ML-r²SCAN gives Ba₃Zr₂Ni₂ (space group C2/m) an estimated band gap Eg of 0.00 eV. ML-r²SCAN with HSE06 band edges predicts that a W_Sn center in Be₂Sn₂AsP₃ (space group C2) (remark: further charges may be stable) has a donor level (+/0) above Ev of 0.36 eV. ML-HSE06 gives the (010) surface of Sc(NH3)I3 (space group P-1) (from the bulk band edges) an IP of 6.57 eV. ML-r²SCAN gives CsRbPdF₄ (space group Cccm) an effective mass of holes of 10.1 m0.